Surrogate-model predictions

tetragonal molybdenum disilicide (001)/monoclinic Ag2SiS3(001); estimated r²SCAN+rVV10 (remark: this method failed a lab check: work of separation); W_sep: 1.15 J m⁻²
interface between Al3Sc(111) and potassium chloride (001); estimated r²SCAN+rVV10 (remark: this method failed a lab check: a work of adhesion's change between two substrates); W_sep: 0.31 J m⁻²